Estimated by a model fitted to DFT

Within ML-estimated HSE06, a Be_i interstitial paired with a Mn atom at an interstitial site in monoclinic HfO2 (remark: shallow levels aren't counted) is found to have an energy of the -1/-3 transition above the valence band top of 5.64 eV.
Fe occupying one Al site immediately neighbouring a single Li atom replacing Al in 2H-AlN was studied in ML-predicted HSE06 (remark: shallow levels aren't counted), where its transition level above valence band (0/-1) equals 1.14 eV.
Within surrogate HSE06, Cu occupying one Si site paired with one Be atom in an interstitial position at nearest-neighbour distance in 4H-SiC (remark: shallow levels aren't counted) is found to have a 0/-1 charge-state transition energy above the VBM of 1.79 eV.